# Predictions of a model fitted to DFT

With ML-r2SCAN, quasi-harmonic to first order, we obtain for Al$_{2}$CuNi$_{6}$PtRh$_{6}$ [C2/m, No. 12] a direction-averaged linear expansion coefficient α$_{L}$(300 K) computed with the r2SCAN functional of 10.2 ppm/K.